Estimates, from a fitted model

ML-estimated enthalpy of formation [eV/at.]
Ni3Ce2S2 is -1.2
Mg2Mn is 0.03
CaSiSe3 is -1.3
TaSF11 is -2.5
Cl3CsPt is -1.3
SbBr5 (antimony pentabromide) is -0.47
Cr2Sc is 0.01
Ta23C6 is -0.42
PtFe3Rb2Cl15 is -1.2
Sn2ZrO6 is -2.6
NiCa is -0.10
ZnRbBr3 is -1.6
Ta2H0.846Br0.094 is -0.18
Cu4GaTiSi6 is -0.22
ordered Zn0.5Hg0.5Br2 is -0.9
AuGaO3 is -1.1
ILiNa2O is -1.6
Na3Al4H15 is -0.17
CeZr2O6 is -3.7
Er8Tl3 is -0.36
Bi2Fe3 is 0.13
HfAu0.2Al1.8 is -0.50
Sn3Ti2 is -0.38
AsHg is 0.02